| formula | space group | case | functional | remark | result |
|---|---|---|---|---|---|
| a-B<sub>0.6</sub>Ti<sub>0.4</sub>O<sub>1.7</sub> on top of GaN | - | - | ML-r2SCAN with hybrid band edges | a learned potential made the glass; this method failed a lab check | conduction band discontinuity (barrier for electrons) 1.57 eV |
| SrCaCuTe3 | Cmcm | - | ML-r2SCAN+rVV10 | - | unscreened plasma frequency 1.98 eV |
| crystalline Mo<sub>3</sub>VN<sub>4</sub> on an a-Al<sub>2</sub>O<sub>3</sub> substrate, interfacial oxygen 2 nm⁻² | - | - | ML-DFT (r2SCAN) | a learned potential made the glass | ideal work of separation with unrelaxed surfaces 2.40 J/m2 |
| triclinic SrSn<sub>2</sub>F<sub>6</sub> | P-1 | - | ML-hybrid DFT (HSE06) | - | optical permittivity ε<sub>opt</sub> 2.94 |
| triclinic BiMgO(AsO<sub>4</sub>) | P-1 | nickel-for-magnesium substitution, growth conditions most conducive to defect formation | ML-r2SCAN with HSE06 band edges | further charges may be stable | ΔH<sub>f</sub> (E<sub>F</sub> = E<sub>VBM</sub> + E<sub>g</sub>/2) 0.22 eV |
| triclinic Pt<sub>15</sub>WMg<sub>16</sub> | P-1 | - | ML-DFT (r2SCAN) | - | predicted band-gap energy 0.00 eV |
| AlTe | R-3m | - | ML-hybrid DFT (HSE06) | - | optical permittivity ε<sub>opt</sub> 7.07 |
| (110) monoclinic CaTiGeO<sub>5</sub> surface | C2/c | from the bulk band edges | ML-DFT (r2SCAN) | - | E<sub>vac</sub> − E<sub>VBM</sub> 7.78 eV |
| Bi(0001)/Ru-terminated RuSi(111) (caesium chloride type) stack | - | - | ML-r2SCAN+rVV10 | this method failed a lab check | interface separation energy 1.28 J/m2 |
| (100) monoclinic Sc<sub>2</sub>SrTe<sub>4</sub> surface | C2/m | - | ML-r2SCAN+rVV10 | - | E<sub>vac</sub> − E<sub>VBM</sub> 3.66 eV |
| monoclinic Al<sub>2</sub>Bi(SeO<sub>4</sub>)<sub>2</sub>·6H<sub>2</sub>O | P2<sub>1</sub>/c | - | ML-hybrid DFT (HSE06) | - | predicted band-gap energy 4.43 eV |
| LaRu<sub>2</sub>/GaN(10-10) Schottky contact | - | - | ML-DFT (r2SCAN) | - | interface energy per unit area 0.38 J/m2 |